Machine-learning estimates, not calculations

Within estimated HSE06, the nearest-neighbour pair of one Co atom in an interstitial position and an extra Co atom between lattice sites in diamond cubic Si (Fd-3m) is found to have a stabilization energy of the pair in Co_i(0) + Co_i(+1) → Co_i–Co_i(+1) of 0.2 eV.